{"compound": "ScNi2 on top of AlAs(110)", "method": "ML-r²SCAN", "interfacial energy γ [J/m²]": 0.45}
{"compound": "ErAu2 on top of β-Ga2O3(-201)", "method": "ML-r²SCAN", "interfacial energy γ [J/m²]": -2.31}
{"compound": "YGe on top of GaN(0001)", "method": "ML-r²SCAN", "interfacial energy γ [J/m²]": 0.99}
{"compound": "Ag on 3C-SiC(110)", "method": "ML-r²SCAN", "interfacial energy γ [J/m²]": 2.52}